Estimates, from a fitted model

Table. ML-estimated band gap [eV].
RbZrTi<sub>0.05</sub>Cu<sub>0.95</sub>S<sub>3</sub> is 1.31
S5P2 is 3.08
Al6Zn3Ag2TeS12 is 3.40
Sr<sub>2</sub>BiTbSe<sub>5</sub> is 1.48
P42/nmc Ca4OF6 is 9.37
RbBa<sub>2</sub>I<sub>5</sub> is 4.93
Sn<sub>0.8</sub>Ge<sub>0.2</sub>Se is 0.90
Al<sub>2</sub>Na<sub>2</sub>Bi<sub>2</sub>Te<sub>3</sub>I<sub>8</sub> (P-62c, No. 190) is 1.42
La<sub>6</sub>Mn<sub>3</sub>N<sub>4</sub>O<sub>25</sub> is 2.52
Sr<sub>3</sub>Sc<sub>2</sub>Zn<sub>2</sub>S<sub>2</sub>O<sub>5</sub> is 3.65
Sr<sub>3</sub>P<sub>4</sub>Ga<sub>2</sub>O<sub>8</sub>F<sub>16</sub> is 7.50
CsTa2.9Nb0.1Se2O12 is 3.84
Rb6Na3InW2O12 is 3.77
Ag<sub>3</sub>CrO<sub>4</sub>F is 1.94
K4(ZrO5)3 is 4.62
K<sub>2</sub>Hg<sub>6</sub>S<sub>7</sub> is 1.65
Cu3Bi6Ir0.75S10I0.25 is 0.77
Lu<sub>2</sub>Se<sub>3</sub> is 2.41
Cs<sub>0.4</sub>K<sub>1.6</sub>AgI<sub>3</sub> is 3.50
Zn0.99Be0.01Te is 2.33
Rb<sub>2</sub>SnBr<sub>4</sub>I<sub>2</sub> is 1.88
Cmc21 Cr0.5V0.5I2 is 2.12
H<sub>3</sub>N<sub>3</sub>O<sub>5</sub> (P2<sub>1</sub>2<sub>1</sub>2<sub>1</sub>, No. 19) is 3.86
CuMo<sub>0.2</sub>Nb<sub>0.8</sub>N<sub>2</sub> is 1.40
Y<sub>2</sub>ScNaO<sub>5</sub> is 5.36
Ho<sub>0.91</sub>Ca<sub>0.09</sub>MnO<sub>3</sub> (Pnma, No. 62) is 1.41
Ga<sub>3</sub>S<sub>4</sub> is 2.91
SrZnSnS4 is 2.86
Cu<sub>6</sub>Sn<sub>6</sub>O<sub>24</sub>H<sub>12</sub> is 3.03
CsSnBr2.81Cl0.19 is 1.85
In<sub>0.99</sub>Ga<sub>0.01</sub>Sb is 0.20
Tl<sub>2</sub>TeSe<sub>3</sub> is 1.13